Machine-learning estimates, not calculations

A complex of Hf-site Lu and interstitial vanadium in monoclinic HfO2 in P2_1/c, No. 14 was studied in ML-HSE, where its pair binding energy (positive means attraction) for (Lu_Hf–vanadium_i)⁰ from Lu_Hf⁻ + vanadium_i⁺ equals 0.46 eV.